At the ML-DFT (r2SCAN) level, Ni2Zn intermetallic (space group Pnma) shows a spin polarisation at the Fermi level of -46 %.